formula & space group & theory & estimated energy band gap [eV] \\
\hline
LaCeCuAs$_2$IrO$_2$ & P$\bar{4}$m2 & ML-DFT (r2SCAN) & 0.00 \\